Estimated by a model fitted to DFT

ML-predicted r2SCAN+rVV10 gives CsCl-type LiTl(100)/D022 NbGa₃(001) a work of separation of 1.67 J/m².
ML-predicted r2SCAN+rVV10 gives spinel Co₃O₄(110)/rhombohedral BaTiO₃(11-20) a work of separation of 2.52 J/m².
ML-predicted r2SCAN+rVV10 gives CrB-type NiB(010)/rutile IrO₂(110) a work of separation of 1.78 J/m².
ML-predicted r2SCAN+rVV10 gives tetragonal ZrSiS(001)/tetragonal Fe₂B(001) a work of separation of 2.26 J/m².
ML-predicted r2SCAN+rVV10 gives Fm-3m BaO(100) on F-43m InAs(100) a work of separation of 0.71 J/m².
ML-predicted r2SCAN+rVV10 gives orthorhombic RuB₂(110)/L10 MnPt(001) a work of separation of 3.89 J/m².
ML-predicted r2SCAN+rVV10 gives hcp Er(0001)/tetragonal Co₂B(110) a work of separation of 4.33 J/m².
ML-predicted r2SCAN+rVV10 gives L12 ThRh₃(110)/rhombohedral BaNiF₆(11-20) (remark: this method failed a lab check: work of separation) a work of separation of 3.64 J/m².
ML-predicted r2SCAN+rVV10 predicts that Pm-3m SrHg(100) on C2/m Al2O3(100) (remark: this method failed a lab check: work of separation) has a work of separation of 0.64 J/m².
ML-predicted r2SCAN+rVV10 predicts that α-Ta(100)/β-TeO₃(11-20) (remark: this method failed a lab check: work of separation) has a work of separation of 6.39 J/m².
ML-predicted r2SCAN+rVV10 gives P4/mbm Nb3B2(111) on P4/mbm V3B2(100) a work of separation of 5.74 J/m².
ML-predicted r2SCAN+rVV10 predicts that Im-3m Cs(110) on Pbcn FeAl3Si2(110) has a work of separation of 0.92 J/m².
ML-predicted r2SCAN+rVV10 predicts that hexagonal Mo₂GaC(0001)/cubic Laves phase PrPt₂(110) has a work of separation of 3.91 J/m².
ML-predicted r2SCAN+rVV10 gives bcc Cr(110)/cubic MgRh₂O₄(110) (remark: this method failed a lab check: work of separation) a work of separation of 4.14 J/m².
ML-predicted r2SCAN+rVV10 predicts that cubic CoAl(100)/cubic TiC(100) has a work of separation of 4.74 J/m².
ML-predicted r2SCAN+rVV10 gives skutterudite IrAs₃(100)/tetragonal InGaAs₂(001) [zincblende (100)] a work of separation of 1.18 J/m².
ML-predicted r2SCAN+rVV10 gives cubic Ni₃Ge(100)/antifluorite Ir₂P(100) a work of separation of 5.47 J/m².
ML-predicted r2SCAN+rVV10 predicts that tetragonal ZrSiS(001)/D03 Fe₃Si(100) has a work of separation of 2 J/m².
ML-predicted r2SCAN+rVV10 gives antifluorite K₂S(110)/cubic Cu₃NbS₄(110) a work of separation of 1.23 J/m².
ML-predicted r2SCAN+rVV10 predicts that cubic Co₂MnSi(111)/trigonal Ni₂In₃(10-10) has a work of separation of 3.42 J/m².
ML-predicted r2SCAN+rVV10 gives orthorhombic ZrSi(001)/L12 CuAu₃(111) a work of separation of 2.77 J/m².
ML-predicted r2SCAN+rVV10 gives P63/mmc Pm(0001) on Fm-3m CsH(100) (remark: this method failed a lab check: work of separation) a work of separation of 0.62 J/m².
ML-predicted r2SCAN+rVV10 gives bcc K(111)/orthorhombic Y₃TaO₇(110) (remark: this method failed a lab check: work of separation) a work of separation of 0.65 J/m².
ML-predicted r2SCAN+rVV10 gives fcc Rh(100)/orthorhombic CrB(010) a work of separation of 5.33 J/m².